Estimated by a model fitted to DFT

At the surrogate HSE06 level, Co migration by the interstitial mechanism in BN (F-43m) (zinc-blende, charge +3) shows a migration barrier of 3.22 eV. At the estimated HSE06 level, the Nb–Cr complex (Nb_Hf–Cr_i) in monoclinic hafnium(IV) oxide shows a binding energy (positive if they attract) (Nb_Hf(0) + Cr_i(+1) → Nb_Hf–Cr_i(+1)) of 0.48 eV. According to ML-predicted HSE06, the Fe–Si complex (Fe_Al–Si_O) in sapphire (aluminum(III) oxide) (remark: shallow levels aren't counted) has a transition level above valence band (+5/+3) of 1.73 eV. At the ML-estimated HSE06 level, Ta on Zr's site next to interstitial N in monoclinic ZrO2 (P21/c) (remark: shallow levels aren't counted) shows a transition level above valence band (+5/+4) of 0.11 eV. According to ML-predicted HSE06, the Cl–Cl complex (Cl_N–Cl_N) in wurtzite gallium mononitride (P63mc) has a binding energy (positive if they attract) (Fermi level at mid-gap) of -1.54 eV. According to estimated HSE06, the In–Sc complex (In_Si–Sc_Si) in 4H-carborundum (remark: shallow levels aren't counted) has a transition level above valence band (0/-1) of 0.44 eV. According to surrogate HSE06, Li on Si's site next to P on O's site in α-quartz SiO2 (P3221) has a binding energy (positive if they attract) (Fermi level at the conduction band's bottom) of -1.38 eV. According to surrogate HSE06, Nb on Ti's site next to S on O's site in rutile TiO2 (P42/mnm) (remark: shallow levels aren't counted) has a transition level above valence band (+1/0) of 3.09 eV.